Neural-network predictions for known or invented materials (not first-principles results):

We ran ML-r²SCAN with HSE06 band edges on the HfGa3/β-Ga2O3(010) interface (remark: this method failed a lab check) and found that its electron barrier is 0.15 eV.
When the ScB2/3C-SiC(110) interface is calculated with ML-r²SCAN with HSE06 band edges (remark: this method failed a lab check), the electron barrier is 0.65 eV.
When the Ru2B3/BeTe(001) interface is calculated with ML-r²SCAN with HSE06 band edges (remark: this method failed a lab check), the electron barrier is 1.81 eV.
When LaS on Ga2AsSb(110) is calculated with ML-r²SCAN with HSE06 band edges (remark: this method failed a lab check), the electron barrier is 0.20 eV.
We ran ML-r²SCAN with HSE06 band edges on the TaPd3/ZnO(10-10) interface (remark: this method failed a lab check) and found that its electron barrier is -0.10 eV.
When the YIn3/Si(100) interface, with Li segregation is calculated with ML-r²SCAN with HSE06 band edges (remark: this method failed a lab check), the electron barrier is 0.17 eV.
We ran ML-r²SCAN with HSE06 band edges on the YTe/c-BN(110) interface (remark: this method failed a lab check) and found that its electron barrier is 2.06 eV.
When the NbGe2/AlN(0001) interface is calculated with ML-r²SCAN with HSE06 band edges (remark: this method failed a lab check), the electron barrier is 2.59 eV.